# Output of a DFT surrogate

crystal  functional  interface energy [J/m²]
GaAs(001)/RhPb2 interface  ML-DFT (r2SCAN)  0.61